Estimated by a model fitted to DFT

When the ScRh3 (110) (Pm-3m)/Ta3B2 (110) (P4/mbm) interface is calculated with ML-r²SCAN+rVV10, the work of separation (WoS) is 5.22 J m⁻². When the SrSn2As2 (0001) (R-3m)/Mg (0001) (P63/mmc) interface is calculated with ML-r²SCAN+rVV10, the work of separation (WoS) is 0.65 J m⁻². We ran ML-r²SCAN+rVV10 on the TaRu (101) (P4/mmm)/WSi2 (101) (I4/mmm) interface and found that its work of separation (WoS) is 4.39 J m⁻². We ran ML-r²SCAN+rVV10 on the LaSn3 (110) (Pm-3m)/Ge (110) (Fd-3m) interface (remark: this method failed a lab check: work of separation) and found that its work of separation (WoS) is 1.58 J m⁻². When RuAl (110) in contact with ZrSi (111) (FeB structure) is calculated with ML-r²SCAN+rVV10 (remark: this method has passed no lab check, and failed one on pairs that react), the interfacial cleavage energy is 3.59 J m⁻². We ran ML-r²SCAN+rVV10 on the Pd7Se4 (010) (P21212)/Ca2Si (001) (Pnma) interface (remark: this method failed a lab check: work of separation) and found that its work of separation (WoS) is 2.22 J m⁻². We ran ML-r²SCAN+rVV10 on Fm-3m Ag(100) on R-3m Ca2AsI(10-14) (remark: this method failed a lab check: work of separation) and found that its work of separation (WoS) is 0.92 J m⁻². We ran ML-r²SCAN+rVV10 on the LuRh2 (111) (Fd-3m)/MoSe2 (0001) (P63/mmc) interface (remark: this method failed a lab check: work of separation) and found that its work of separation (WoS) is 1.37 J m⁻².